## LiCo(MoO4)F [P-1]
ML-r2SCAN+U and HSE06 results
static permittivity: 8

## monoclinic Sr<sub>2</sub>Ge<sub>3</sub>O<sub>8</sub> [C2/m, No. 12]
ML-r2SCAN results
static permittivity: 11